At the ML-r²SCAN+rVV10 with HSE06 band edges level, the hexagonal Co(0001)/orthorhombic BaTiO3(100) contact (remark: this method failed a lab check) shows a barrier height ΦBn of 0.4 eV.
At the ML-r²SCAN+rVV10 with HSE06 band edges level, P63/mmc Ti(0001) on P-3m1 BaMg2Bi2(0001) (remark: this method failed a lab check) shows a barrier height ΦBn of 0.1 eV.
At the ML-r²SCAN+rVV10 with HSE06 band edges level, the fluorite-type NiSi2(110)/NaCl-type NaH(100) contact (remark: this method failed a lab check) shows a barrier height ΦBn of 2.9 eV.
According to ML-r²SCAN+rVV10 with HSE06 band edges, P63/mmc V2AlC(0001) on P4/nmm CaHI(001) (remark: this method failed a lab check) has a barrier height ΦBn of 0.7 eV.
According to ML-r²SCAN+rVV10 with HSE06 band edges, the hexagonal SrAg5(11-21)/hexagonal AlN(11-20) contact (remark: this method failed a lab check) has a barrier height ΦBn of 2.7 eV.
At the ML-r²SCAN+rVV10 with HSE06 band edges level, the cubic FeCo(110)/rhombohedral AgScO2(01-12) contact, fit 2 (remark: this method failed a lab check) shows a barrier height ΦBn of 1.3 eV.
According to ML-r²SCAN+rVV10 with HSE06 band edges, C2/c Cu6Sn5(001) on F-43m BeS(110) (remark: this method failed a lab check) has a barrier height ΦBn of 1.6 eV.
At the ML-r²SCAN+rVV10 with HSE06 band edges level, P63/mmc WB2(0001) on Pnma SrZrO3(010) (remark: this method failed a lab check) shows a barrier height ΦBn of 1.6 eV.
At the ML-r²SCAN+rVV10 with HSE06 band edges level, the tetragonal Ti5Te4(110)/rhombohedral CuRhO2(01-12) contact (remark: this method failed a lab check) shows a barrier height ΦBn of 1.0 eV.
According to ML-r²SCAN+rVV10 with HSE06 band edges, the hexagonal Mg(10-10)/tetragonal CuGaS2(101) contact (remark: this method failed a lab check) has a barrier height ΦBn of 0.9 eV.
At the ML-r²SCAN+rVV10 with HSE06 band edges level, the body-centered tetragonal In(110)/rhombohedral CaPdF6(01-12) contact (remark: this method failed a lab check) shows a barrier height ΦBn of 0.8 eV.
According to ML-r²SCAN+rVV10 with HSE06 band edges, the cubic TbHg(100)/tetragonal La2O2Te(103) contact, fit 2 (remark: this method failed a lab check; 4f levels left out) has a barrier height ΦBn of 0.5 eV.
According to ML-r²SCAN+rVV10 with HSE06 band edges, the marcasite-type NiSb2(010)/wurtzite-stannite Cu2ZnSiS4(010) contact (remark: this method failed a lab check) has a barrier height ΦBn of 1.6 eV.
At the ML-r²SCAN+rVV10 with HSE06 band edges level, the orthorhombic TiSi(110)/β-Zr2N2S(0001) contact (remark: this method failed a lab check) shows a barrier height ΦBn of -0.1 eV.
At the ML-r²SCAN+rVV10 with HSE06 band edges level, the cubic AuZn(110)/tetragonal NiF2(100) contact (remark: this method failed a lab check) shows a barrier height ΦBn of 2.5 eV.
According to ML-r²SCAN+rVV10 with HSE06 band edges, the cubic ZrC(100)/tetragonal Ag2BaGeS4(001) contact, fit 2 (remark: this method failed a lab check) has a barrier height ΦBn of 0.8 eV.
At the ML-r²SCAN+rVV10 with HSE06 band edges level, the hexagonal Mg(0001)/orthorhombic SrN6(001) contact (remark: this method failed a lab check) shows a barrier height ΦBn of 1.2 eV.
At the ML-r²SCAN+rVV10 with HSE06 band edges level, the fcc Cu(100)/TaOSb(11-1) (P2_1/c) contact (remark: this method failed a lab check) shows a barrier height ΦBn of 0.3 eV.
According to ML-r²SCAN+rVV10 with HSE06 band edges, the monoclinic Ni3Sn4(001)/trirutile MgSb2O6(001) contact (remark: this method failed a lab check) has a barrier height ΦBn of 0.6 eV.
At the ML-r²SCAN+rVV10 with HSE06 band edges level, the cubic Fe(110)/orthorhombic LaScO3(100) contact, fit 2 (remark: this method failed a lab check) shows a barrier height ΦBn of 1.8 eV.
According to ML-r²SCAN+rVV10 with HSE06 band edges, the cubic ScS(100)/tetragonal AcOBr(001) contact (remark: this method failed a lab check) has a barrier height ΦBn of 0.5 eV.
At the ML-r²SCAN+rVV10 with HSE06 band edges level, the face-centered cubic Ag(111)/tetragonal Sr2TiO4(110) contact (remark: this method failed a lab check) shows a barrier height ΦBn of 0.4 eV.
According to ML-r²SCAN+rVV10 with HSE06 band edges, P63mc MoN(10-10) on I4/mmm Ca4P2O(001), fit 2 (remark: this method failed a lab check) has a barrier height ΦBn of 0.6 eV.
At the ML-r²SCAN+rVV10 with HSE06 band edges level, the α-Al(111)/antifluorite Na2Te(111) contact (remark: this method failed a lab check) shows a barrier height ΦBn of 1.1 eV.
At the ML-r²SCAN+rVV10 with HSE06 band edges level, the CsCl-type PrCd(110)/rhombohedral ScAlCO(10-11) contact (remark: this method failed a lab check; 4f levels left out) shows a barrier height ΦBn of 0.4 eV.
According to ML-r²SCAN+rVV10 with HSE06 band edges, the 1T-PtTe2(0001)/tetragonal SnF4(001) contact (remark: this method failed a lab check) has a barrier height ΦBn of 0.0 eV.
At the ML-r²SCAN+rVV10 with HSE06 band edges level, the pyrite-type PdAs2(110)/orthorhombic Sb2S3(100) contact (remark: this method failed a lab check) shows a barrier height ΦBn of 0.6 eV.
At the ML-r²SCAN+rVV10 with HSE06 band edges level, P63/mmc Hf3Al3C5(0001) on R-3m LiCoO2(10-14), fit 2 (remark: this method failed a lab check) shows a barrier height ΦBn of 1.5 eV.
At the ML-r²SCAN+rVV10 with HSE06 band edges level, the α-Pt2Si(101)/hexagonal Sr3GaN3(0001) contact (remark: this method failed a lab check) shows a barrier height ΦBn of -0.1 eV.
At the ML-r²SCAN+rVV10 with HSE06 band edges level, Im-3m Mo(110) on Fm-3m PbS(100) (remark: this method failed a lab check) shows a barrier height ΦBn of 0.0 eV.
At the ML-r²SCAN+rVV10 with HSE06 band edges level, the rhombohedral Sb(0001)/orthorhombic Sb2Se3(100) contact (remark: this method failed a lab check) shows a barrier height ΦBn of 0.2 eV.
According to ML-r²SCAN+rVV10 with HSE06 band edges, the hexagonal V2AlC(0001)/sulvanite-type Cu3VSe4(110) contact (remark: this method failed a lab check) has a barrier height ΦBn of 0.5 eV.